# Learned estimates of DFT results for materials that may not exist (not calculations)

We ran ML-DFT-r2SCAN on B2Ni3Y (P6/mmm) and found that its largest frequency gap in the phonon band structure is 87 cm-1.
When BiMnNi2 (Fm-3m) is calculated with ML-DFT-r2SCAN, the largest frequency gap in the phonon band structure is 6 cm-1.
When Bi2SbTe5 (C2/m) is calculated with ML-r2SCAN+rVV10, the largest frequency gap in the phonon band structure is 3 cm-1.
When I7OsY3 (Cmcm) is calculated with ML-DFT-r2SCAN, the largest frequency gap in the phonon band structure is 13 cm-1.
When CsHo2K3Te5 (Cmcm) is calculated with ML-r2SCAN+rVV10, the largest frequency gap in the phonon band structure is 2 cm-1.
When NiC6N2H4Cl2 (Pmc21) is calculated with ML-r2SCAN+rVV10, the largest frequency gap in the phonon band structure is 1507 cm-1.
When Co6FeGa5 (Cmmm) is calculated with ML-DFT-r2SCAN, the largest frequency gap in the phonon band structure is 0 cm-1.
When ordered Ba0.5Ca0.5O2 (C2/m) is calculated with ML-DFT-r2SCAN, the largest frequency gap in the phonon band structure is 452 cm-1.
When Pt7In (P-6m2) is calculated with ML-DFT-r2SCAN, the largest frequency gap in the phonon band structure is 0 cm-1.
When Fe5Ge7La3 (P-42m) is calculated with ML-DFT-r2SCAN, the largest frequency gap in the phonon band structure is 5 cm-1.
We ran ML-r2SCAN+rVV10 on Ba3Bi2Br6O6Zn3 (P21) and found that its largest frequency gap in the phonon band structure is 87 cm-1.
When In2MnS2Te2 (P1) is calculated with ML-DFT-r2SCAN, the largest frequency gap in the phonon band structure is 45 cm-1.
We ran ML-DFT-r2SCAN on AlBaHSi (C2/c) and found that its largest frequency gap in the phonon band structure is 452 cm-1.
We ran ML-r2SCAN+U on Bi4Ti3O12 (Pc) and found that its largest frequency gap in the phonon band structure is 9 cm-1.
When calcium tetrafluoroberyllate (CaBeF4) (P21/c) is calculated with ML-DFT-r2SCAN, the largest frequency gap in the phonon band structure is 136 cm-1.
We ran ML-r2SCAN+U on HoGaO3 (Pnma) and found that its largest frequency gap in the phonon band structure is 19 cm-1.
We ran ML-r2SCAN+rVV10 on AgGeLa3Se8Te (P1) and found that its largest frequency gap in the phonon band structure is 25 cm-1.
When PtO2 (Fm-3m) is calculated with ML-r2SCAN+U, the largest frequency gap in the phonon band structure is 69 cm-1.
We ran ML-r2SCAN+rVV10 on AsGaS2Zn2 (Cmc21) and found that its largest frequency gap in the phonon band structure is 22 cm-1.
When terbium(III) phosphate (TbPO4) (I4122) is calculated with ML-r2SCAN+U, the largest frequency gap in the phonon band structure is 341 cm-1.
We ran ML-DFT-r2SCAN on Cs2Cu2NpTe4 (C2/m) and found that its largest frequency gap in the phonon band structure is 10 cm-1.
When Al4BaSe7 (Pc) is calculated with ML-r2SCAN+rVV10, the largest frequency gap in the phonon band structure is 62 cm-1.
When Rb2Hf3OF12 (R-3m) is calculated with ML-DFT-r2SCAN, the largest frequency gap in the phonon band structure is 47 cm-1.
We ran ML-DFT-r2SCAN on GaAlP2 (I-42d) and found that its largest frequency gap in the phonon band structure is 31 cm-1.